Surrogate-model predictions

Within estimated r2SCAN+rVV10, orthorhombic AlInN2(100) [wurtzite (11-20)] covered by rhombohedral B6P(01-12) is found to have an ideal work of separation (W_sep) of 3.5 J m⁻².